Estimates for ideal, clean interfaces

Q: What does ML-r²SCAN+rVV10 give for MgCu2-type YNi2(100) on top of B2 TbZn(100)?
A: The work of separation is 3.3 J/m².

Q: What does ML-r²SCAN+rVV10 give for TiAl3-type NbGa3(101) on top of tetragonal Zr2Ni(211)?
A: The work of separation is 3.6 J/m².

Task: estimate the ML-r²SCAN+rVV10 result for Pm-3m NdZn(111) on R-3m CdCl2(0001) (remark: this method failed a lab check: work of separation).
Answer: work of separation 1 J/m²

Q: What does ML-r²SCAN+rVV10 give for Pm-3m RuAl(100) on I4/mmm La2BiO2(101)?
A: The work of separation is 2.6 J/m².

Task: estimate the ML-r²SCAN+rVV10 result for NaCl-type InTe(110) on top of tetragonal NbAs(001).
Answer: work of separation 2.5 J/m²

Task: estimate the ML-r²SCAN+rVV10 result for NaCl-type KH(110) on top of cubic SrTiO3(100).
Answer: work of separation 1.4 J/m²

Task: estimate the ML-r²SCAN+rVV10 result for CoAl(110) deposited on rock salt-structured NaF(001) (remark: this method failed a lab check: a work of adhesion's change between two substrates).
Answer: work of separation 0.4 J/m²

Task: estimate the ML-r²SCAN+rVV10 result for cubic HoTl(100) on top of fcc Cu(110).
Answer: work of separation 3.3 J/m²

Q: What does ML-r²SCAN+rVV10 give for La(111) deposited on TiSi2(010) (C54 type) (remark: this method has passed no lab check, and failed one on pairs that react)?
A: The work of separation is 2.8 J/m².

Q: What does ML-r²SCAN+rVV10 give for hexagonal Sc5Ge3(10-10) on top of cubic BAs(110) (remark: this method failed a lab check: work of separation)?
A: The work of separation is 2.6 J/m².

Q: What does ML-r²SCAN+rVV10 give for 3C-Ag(100) on top of TiSi2(021) (Cmcm)?
A: The work of separation is 2 J/m².

Task: estimate the ML-r²SCAN+rVV10 result for orthorhombic CaTi2O4(010) on top of rhombohedral Y6WO12(01-12) (remark: this method failed a lab check: work of separation).
Answer: work of separation 1.9 J/m²

Task: estimate the ML-r²SCAN+rVV10 result for P-31m PbSb2O6(10-12) on Pm-3m SrMnO3(100).
Answer: work of separation 1.8 J/m²

Q: What does ML-r²SCAN+rVV10 give for Pt(001) on NaTaO3(010) (orthorhombic perovskite structure) (remark: this method failed a lab check: a work of adhesion's change between two substrates)?
A: The work of separation is 1 J/m².

Q: What does ML-r²SCAN+rVV10 give for D03 LaMg3(100) on top of orthorhombic Gd3NbO7(010) (remark: this method failed a lab check: work of separation)?
A: The work of separation is 1.5 J/m².

Task: estimate the ML-r²SCAN+rVV10 result for tetragonal BaTe3(001) on top of orthorhombic Bi2GeO5(100).
Answer: work of separation 0.6 J/m²

Q: What does ML-r²SCAN+rVV10 give for tetragonal Y2BiO2(101) on top of tetragonal MnPd(110)?
A: The work of separation is 1.6 J/m².

Q: What does ML-r²SCAN+rVV10 give for cubic LuMg(111) on top of rhombohedral LiTaO3(11-20) (remark: this method failed a lab check: work of separation)?
A: The work of separation is 2 J/m².

Q: What does ML-r²SCAN+rVV10 give for Fm-3m SnF3(100) on F-43m ScNiSb(100)?
A: The work of separation is 0.9 J/m².

Task: estimate the ML-r²SCAN+rVV10 result for cubic ThN(100) on top of tetragonal CuAl2(211).
Answer: work of separation 2.3 J/m²

Task: estimate the ML-r²SCAN+rVV10 result for L12 ScRh3(100) on top of rhombohedral As(0001).
Answer: work of separation 2.7 J/m²

Q: What does ML-r²SCAN+rVV10 give for emplectite BiCuS2(001) on top of orthorhombic Bi2O2S(110)?
A: The work of separation is 0.5 J/m².

Task: estimate the ML-r²SCAN+rVV10 result for bct In(101) on top of tetragonal CuGaTe2(103) (remark: this method failed a lab check: work of separation).
Answer: work of separation 0.8 J/m²

Q: What does ML-r²SCAN+rVV10 give for rhombohedral LiPb(01-12) on top of hexagonal NbN(10-12)?
A: The work of separation is 2.1 J/m².